Machine-learning estimates, not calculations

## beta-Ga2O3 (space group C2/m), nearest-neighbour pair of a single Cu interstitial and Fe on the Ga sublattice
ML-predicted HSE06 results
binding energy for Fe_Ga(-1) + Cu_i(+1) → Fe_Ga–Cu_i(0): 0.83 eV

## monoclinic ZrO2, Sn at a Zr site next to an extra, interstitial C atom
estimated HSE06 results
complex binding energy for total charge -4: -0.3 eV

## C (space group Fd-3m), Si on the C sublattice with a single B atom replacing C as its nearest neighbour
estimated HSE06 results
binding energy (Fermi level at the conduction band's bottom): -1.37 eV

## 4H-SiC, F_Si-V_C complex
ML-estimated HSE06 results
fixed-charge binding energy for F_Si(+1) + v_C(+2) → F_Si–v_C(+3): 1.44 eV

## o-HfO2 (space group Pca21), Mo on Hf's site next to Sn on Hf's site
surrogate HSE06 results
binding energy (positive if they attract) (between neutral defects): 0.06 eV

## zinc-blende GaAs, nearest-neighbor pair of zirconium in place of one gallium atom and arsenic on the gallium site
ML-estimated HSE06 results
binding energy with pair and constituents neutral: 0.24 eV

## wurtzite GaN (space group P63mc), F replacing a N atom next to a Se_N substitution
ML-HSE06 results
binding energy associated with F_N(0) + Se_N(+1) → F_N–Se_N(+1): 0.71 eV

## Hf0.5Zr0.5O2 in hafnia's polar orthorhombic form, with Hf and Zr in alternate (001) planes, K on the Hf site paired with Mg substituting for Zr
surrogate HSE06 results
defect-pair binding energy for K_Hf(0) + Mg_Zr(-2) → K_Hf–Mg_Zr(-2): 1.16 eV

## zinc-blende GaP (space group F-43m), Cd_Ga substitution next to a Ti_Ga substitution
ML-HSE06 results
fixed-charge binding energy (q = -1): 0.11 eV

## bixbyite In2O3, extra, interstitial Be atom beside a C atom occupying an O site
ML-predicted HSE06 results
stabilization energy of the pair in C_O(+2) + Be_i(+2) + 2 e⁻ → C_O–Be_i(+2): 0.55 eV

## α-quartz SiO2, 1NN complex of the Y-on-Si substitution with Ga at a site normally held by Si
surrogate HSE06 results
binding energy for Ga_Si(0) + Y_Si(0) → Ga_Si–Y_Si(0): 1.19 eV

## zinc-blende BAs, Si occupying one B site directly beside interstitial Cu
ML-estimated HSE06 results
charge-conserving binding energy for Si_B(+1) + Cu_i(+1) → Si_B–Cu_i(+2): -0.37 eV